Calculated results with some random noise added

Calculations on the S_O–N_O pair in monoclinic HfO2 (P2_1/c, #14) with approximate HSE06 (remark: a level of N_O–S_O may be missing) yield a binding energy (positive if they attract) (N_O(-1) + S_O(+2) → N_O–S_O(+1)) of 2.15 eV.